Estimated by a model fitted to DFT

{"compound": "HfO2", "space_group": "Pca21", "system": "O-on-Hf antisite defect neighboring interstitial Hf (O_Hf–Hf_i)", "method": "surrogate HSE06", "remark": "shallow levels aren't counted", "(−6/−5) charge transition level above the VBM [eV]": 5.92}